Machine-learning estimates for known or invented materials.

Task: estimate the ML-DFT (r2SCAN) result for Ir$_{8}$Pd$_{2}$Au (Immm).
Answer: Drude plasma energy ħΩ_p 4.80 eV

Q: What does ML-DFT (r2SCAN) give for RhAu5Ga2 (Immm)?
A: The Drude plasma energy ħΩ_p is 5.26 eV.

Task: estimate the ML-DFT (r2SCAN) result for Co$_{2}$Pt$_{5}$In (P$\bar{3}$).
Answer: Drude plasma energy ħΩ_p 4.00 eV

Task: estimate the ML-DFT (r2SCAN) result for YGaSn$_{2}$ (P4/mmm).
Answer: Drude plasma energy ħΩ_p 6.83 eV

Q: What does ML-DFT (r2SCAN) give for Ba$_{4}$Sr$_{2}$Nd$_{6}$Sm$_{3}$Y$_{3}$ (I$\bar{4}$m2)?
A: The Drude plasma energy ħΩ_p is 1.55 eV.

Q: What does ML-DFT (r2SCAN) give for ScNi3Ga2 (P63/mmc)?
A: The Drude plasma energy ħΩ_p is 4.52 eV.

Task: estimate the ML-DFT (r2SCAN) result for Y$_{2}$Fe$_{3}$CoGe$_{4}$ (P$\bar{4}$m2).
Answer: Drude plasma energy ħΩ_p 2.35 eV

Task: estimate the ML-DFT (r2SCAN) result for Fe2Pd5Ir2 (C2/m).
Answer: Drude plasma energy ħΩ_p 3.48 eV

Q: What does ML-DFT (r2SCAN) give for Ba$_{2}$La$_{6}$YAl$_{2}$Ir$_{2}$Au$_{3}$ (P1)?
A: The Drude plasma energy ħΩ_p is 1.78 eV.

Task: estimate the ML-DFT (r2SCAN) result for RaPd$_{3}$P$_{2}$ (I4/mmm).
Answer: Drude plasma energy ħΩ_p 4.33 eV

Task: estimate the ML-DFT (r2SCAN) result for Ni2Co3Mg (P-3m1).
Answer: Drude plasma energy ħΩ_p 5.81 eV

Task: estimate the ML-DFT (r2SCAN) result for Pd$_{5}$Au$_{2}$Sb (I4/mmm).
Answer: ħω_p (r²SCAN) 4.29 eV

Task: estimate the ML-r2SCAN+rVV10 result for NiTe$_{3}$ (P2$_{1}$/m).
Answer: Drude plasma energy ħΩ_p 4.31 eV

Task: estimate the ML-DFT (r2SCAN) result for V5Ir4Zn (Pm).
Answer: Drude plasma energy ħΩ_p 3.13 eV

Q: What does ML-DFT (r2SCAN) give for Zr2ScRh7As3 (I-4m2)?
A: The Drude plasma energy ħΩ_p is 3.06 eV.

Task: estimate the ML-r2SCAN+rVV10 result for SeTe$_{3}$ (Pmmm).
Answer: Drude plasma energy ħΩ_p 9.13 eV